Estimated by a model fitted to DFT

tetragonal ZrH2(101)/cubic YPt3(110)
functional: surrogate r2SCAN+rVV10
W_sep: 3.68 J m-2

orthorhombic Pt2Ge3(001)/rhombohedral PtTe(0001)
functional: surrogate r2SCAN+rVV10
W_sep: 0.95 J m-2

δ-NbN(100)/rhombohedral Bi2Te2Se(0001)
functional: surrogate r2SCAN+rVV10
remark: this method failed a lab check: work of separation
W_sep: 0.78 J m-2

L21 Co2FeAl(110)/rock-salt MgO(100)
functional: surrogate r2SCAN+rVV10
remark: this method failed a lab check: work of separation
W_sep: 0.81 J m-2

monoclinic TaSe3(001)/C15 NdMg2(110)
functional: surrogate r2SCAN+rVV10
W_sep: 1.93 J m-2

rock-salt PaN(100)/cubic La(111)
functional: surrogate r2SCAN+rVV10
W_sep: 2.11 J m-2

Fm-3m MgSe(100) on F-43m ZnS(110)
functional: surrogate r2SCAN+rVV10
W_sep: 0.29 J m-2

cubic YMg(100)/monoclinic Sc2Si2O7(110)
functional: surrogate r2SCAN+rVV10
remark: this method failed a lab check: work of separation
W_sep: 1.37 J m-2